Formula	Symmetry	Theory	Result
P63/mmc La (0001)/P4/mmm CuAu (101)	-	ML-r²SCAN+rVV10	contact potential -1.66 eV
intermetallic Co3Ni2Pd2	C2/m	ML-r²SCAN	Young's modulus 203 GPa